Values estimated by a neural network for real and hypothetical materials (not first-principles results).

[ML-r2SCAN+rVV10 with HSE06 band edges] CuZn(110) bonded to orthorhombic perovskite-structured NaTaO3(120): electron barrier = 0.13 eV
[ML-r2SCAN+rVV10 with HSE06 band edges] Cu(001) bonded to litharge-structured PbO(001): electron barrier = 0.65 eV
[ML-r2SCAN+rVV10 with HSE06 band edges] CuZn(110) on ZrSiO4(100) (zircon structure): electron barrier = 1.91 eV
[ML-r2SCAN+rVV10 with HSE06 band edges] Zn(0001) bonded to scheelite-structured BaWO4(101): electron barrier = 2.54 eV
[ML-r2SCAN+rVV10 with HSE06 band edges] Rh(111) bonded to fluorite-structured CaF2(111): electron barrier = 4.21 eV
[ML-r2SCAN+rVV10 with HSE06 band edges] Ga(010) bonded to scheelite-structured HfGeO4(001): electron barrier = 1.71 eV
[ML-r2SCAN+rVV10 with HSE06 band edges] Rh(001) bonded to In2O3(110) (bixbyite type): electron barrier = 0.00 eV
[ML-r2SCAN+rVV10 with HSE06 band edges] Ag(111) bonded to monazite-structured LaPO4(001): electron barrier = 3.23 eV
[ML-r2SCAN+rVV10 with HSE06 band edges] Tl(0001) bonded to rock salt-structured LiCl(001): electron barrier = 3.33 eV
[ML-r2SCAN+rVV10 with HSE06 band edges] Tl(0001) bonded to olivine-structured BeAl2O4(101): electron barrier = 4.35 eV
[ML-r2SCAN+rVV10 with HSE06 band edges] Ru(0001) bonded to rhombohedral perovskite-structured LaAlO3(10−14): electron barrier = 1.75 eV
[ML-r2SCAN+rVV10 with HSE06 band edges] Rh(111) bonded to scheelite-structured BaWO4(001): electron barrier = 2.36 eV